Estimated by a model fitted to DFT

ML-estimated r2SCAN+rVV10 gives Cr3Si(100) (Pm-3n)/Ta3B2(110) (P4/mbm) an ideal work of separation (W_sep) of 5.17 J m⁻².

ML-estimated r2SCAN+rVV10 gives F-43m BeS(111)A on Pnma CaH2(001) an ideal work of separation (W_sep) of 1.32 J m⁻².

ML-estimated r2SCAN+rVV10 gives MgSiAs2(101) (I-42d)/BaZnO2(01-12) (P3121) an ideal work of separation (W_sep) of 1.68 J m⁻².

ML-estimated r2SCAN+rVV10 gives MgGeAs2(100) (I-42d)/BaTiO3(100) (P4mm) an ideal work of separation (W_sep) of 1.43 J m⁻².

ML-estimated r2SCAN+rVV10 gives PtSn2(111) (Fm-3m)/CdS(0001)B (P63mc) (remark: this method failed a lab check: work of separation) an ideal work of separation (W_sep) of 0.82 J m⁻².

ML-estimated r2SCAN+rVV10 predicts that Fm-3m LaMg3(110) on P21/c TaON(100) (remark: this method failed a lab check: work of separation) has an ideal work of separation (W_sep) of 2.02 J m⁻².

ML-estimated r2SCAN+rVV10 predicts that CoSi2(111) (Fm-3m)/GaP(111)A (F-43m) (remark: this method failed a lab check: work of separation) has an ideal work of separation (W_sep) of 1.64 J m⁻².

ML-estimated r2SCAN+rVV10 gives Pnma Pt2Ge3(001) on Fm-3m ThO2(111) (remark: this method failed a lab check: work of separation) an ideal work of separation (W_sep) of 0.98 J m⁻².